| Compound | Space group | Case | Functional | Remark | Result |
|---|---|---|---|---|---|
| Sr4In2Te2S5 | P4/mbm | T/K = 300 | ML-r2SCAN+rVV10 | - | lattice thermal conductivity κ_pure of isotopically pure material 1.40 W/(m·K) |
| Hf-terminated SrHfO3(010)–Ir(111) interface | - | - | ML-r2SCAN+rVV10 | this method failed a lab check | W_sep 1.56 J/m2 |
| SrLaAuTeSe2 | Cmcm | - | ML-DFT-HSE06 | - | clamped-ion dielectric permittivity ε(∞) 7.09 |
| Ag2GeS3 | Cmc21 | - | ML-DFT-r2SCAN | without LO-TO splitting | highest Γ-point phonon frequency 413 1/cm |
| amorphous Si60Ni40 oxynitride with 11% N | - | - | ML-r2SCAN+rVV10 | a learned potential made the glass | mass density ρ_m 3.17 g/cc |
| Ti3C2Cl2/1L MoSe2 | - | - | ML-r2SCAN+rVV10 | - | ideal work of separation (unrelaxed) 0.28 J/m2 |
| silver tin molybdenum chloride (Ag2SnMoCl8) | P-1 | - | ML-r2SCAN+U+rVV10 | - | hole eff. mass 2.17 m₀ |
| lead zirconium selenide (Pb2ZrSe4) | Pbam | (041) slab | ML-r2SCAN+rVV10 | - | surface energy γ 0.35 J/m2 |
| InHoO3 | C2/m | - | ML-DFT-HSE06 | - | static dielectric constant ε_0 12.4 |
| Rh(110)/1L GaTe | - | - | ML-r2SCAN+rVV10 with HSE06 band edges | this method failed a lab check | Schottky barrier to the conduction band 0.86 eV |
| corundum-type In2O3(01−12)–TiAl(101) interface | - | - | ML-r2SCAN+rVV10 with HSE06 band edges | - | Schottky barrier to the conduction band -0.66 eV |
| intermetallic ScAu8In | P21/m | - | ML-DFT-r2SCAN | - | enthalpy of formation -0.31 eV per atom |